# Predictions of a model fitted to DFT (not calculations)

Compound, Functional, Ideal work of separation (unrelaxed) [J/m2]
monolayer ZrS2 on Ni(111), ML-r2SCAN+rVV10, 1.60
single-layer PtTe2/In(001), ML-r2SCAN+rVV10, 0.52
single-layer PtSe2/TaSe2, ML-r2SCAN+rVV10, 0.30
monolayer ZrS2 on Ag(100), ML-r2SCAN+rVV10, 0.88
single-layer PbI2/Ti2CCl2, ML-r2SCAN+rVV10, 0.19
single-layer h-BN/Sc(0001), ML-r2SCAN+rVV10, 1.52
single-layer Sb2Te3/Ru(0001), ML-r2SCAN+rVV10, 1.99
single-layer Sb2Te3/TiN(110), ML-r2SCAN+rVV10, 1.62
single-layer GaSe/ZrSiSe, ML-r2SCAN+rVV10, 0.26
single-layer SnO/Ti3C2Cl2, ML-r2SCAN+rVV10, 0.19
single-layer GaS/Y(10-10), ML-r2SCAN+rVV10, 6.24
single-layer SnS/Pt3Sn(111), ML-r2SCAN+rVV10, 1.67
monolayer GeS on Ag(110), ML-r2SCAN+rVV10, 0.88
single-layer arsenene/Tl(10-10), ML-r2SCAN+rVV10, 0.42
single-layer BiOI/NiTe2, ML-r2SCAN+rVV10, 0.24
single-layer GaTe/Co(10-10), ML-r2SCAN+rVV10, 1.02
single-layer α-In2Se3 (tetrahedral In down)/Al(110), ML-r2SCAN+rVV10, 0.71
single-layer ZrSe2/Ag(110), ML-r2SCAN+rVV10, 0.89
single-layer HfSe2/Ti(10-11), ML-r2SCAN+rVV10, 2.43
monolayer PtS2 on NbSe2, ML-r2SCAN+rVV10, 0.31
monolayer BiOBr on CoSi2(110), ML-r2SCAN+rVV10, 0.29
single-layer PtTe2/NiTe2, ML-r2SCAN+rVV10, 0.40
single-layer Bi2Se3/Os(0001), ML-r2SCAN+rVV10, 2.55
single-layer BiOCl/Nb(110), ML-r2SCAN+rVV10, 1.04